Surrogate-model predictions

compound & method & remark & work of separation [J/m²] \\
\hline
P4/mbm Nb3B2(100) on Pmn21 Cu2ZnSiS4(110) & ML-r2SCAN+rVV10 & this method failed a lab check: work of separation & 2.5 \\
Ni3Sn4(20-1) (C2/m) grown on YVO4(100) (I4_1/amd) & ML-r2SCAN+rVV10 & this method failed a lab check: work of separation & 0.7 \\
MgPd(110) (Pm-3m) grown on IrGe4(0001) (P3_121) & ML-r2SCAN+rVV10 & - & 2.3 \\
ThN(100) (Fm-3m) grown on Sr(0001) (P6_3/mmc) & ML-r2SCAN+rVV10 & - & 1 \\
Al(100) (Fm-3m) grown on AlInAs2(112) (P-4m2) [zincblende (110)] & ML-r2SCAN+rVV10 & this method failed a lab check: work of separation & 1.1 \\
VNi3(101) (I4/mmm) grown on Ta5Ge3(110) (I4/mcm) & ML-r2SCAN+rVV10 & - & 5 \\
TiSi2(111) (C54 structure)/Cd(0001) interface & ML-r2SCAN+rVV10 & this method has passed no lab check, and failed one on pairs that react & 1 \\
SrNbO3(010) (Pnma) grown on SrHg(100) (Pm-3m) & ML-r2SCAN+rVV10 & - & 2 \\
Ti5Si3(10-10) (P6_3/mcm) grown on ZrCl2(0001) (R3m) & ML-r2SCAN+rVV10 & this method failed a lab check: work of separation & 0.6 \\
I-4 ZnGa2S4(100) on R-3 ZnSnF6(01-12) & ML-r2SCAN+rVV10 & - & 0.3 \\
ScSi(111) (Cmcm) grown on Ti4O5(100) (I4/m) & ML-r2SCAN+rVV10 & - & 2.1 \\
W2B(001) (I4/mcm) grown on PtSb(10-10) (P6_3/mmc) & ML-r2SCAN+rVV10 & - & 3.4 \\